Learned estimates of DFT results for materials that may not exist.

[ML-r²SCAN+rVV10] Cu3Nb2Si3S [No. 113]: E_f = -0.44 eV per atom
[ML-r2SCAN meta-GGA] GaAl4P5 [No. 44] (remark: without LO-TO splitting): top zone-centre optical mode = 460 cm⁻¹
[ML-r²SCAN+rVV10 with HSE06 band edges] Fd-3m SrPd2(100) on Fm-3m Cs2TeCl6(100) (remark: this method failed a lab check): electron Schottky barrier = 0.73 eV
[ML-r2SCAN meta-GGA] Ti dissolved in Mo at 800 K: Gibbs free energy of grain boundary segregation = -0.10 eV
[ML-r2SCAN meta-GGA] glassy (La2O3)0.408(SiO2)0.451(SrO)0.141 (remark: a learned potential made the glass): energy of formation = -3.45 eV per atom
[ML-r²SCAN+rVV10] monolayer MoTe2 on ZrSiSe: unrelaxed work of adhesion = 0.31 J m⁻²
[ML-r2SCAN meta-GGA] TaThAsO6 [No. 10], temperature: 300: isotopically pure average lattice thermal conductivity at 300 K (r2SCAN, BTE) = 3.4 W/m·K
[ML-r2SCAN meta-GGA] Cu8ZrIn2 [C2/m]: G = 42.3 GPa
[ML-r2SCAN meta-GGA] Pr2OSeF2 [No. 176], at 300 K: isotopically pure lattice thermal conductivity = 3.5 W/m·K
[ML-r2SCAN meta-GGA] AuSbOsO6 [No. 74], (101)-oriented surface: valence band maximum below the vacuum level = 5.79 eV
[ML-r²SCAN+rVV10] ThNb2TlGaBr14 [P-31c]: effective hole mass = 7.0 m_0
[ML-r²SCAN+rVV10] A15 Nb3Te(110)/hexagonal MnAs(10-10) interface (remark: this method failed a lab check): work of separation = 3.43 J m⁻²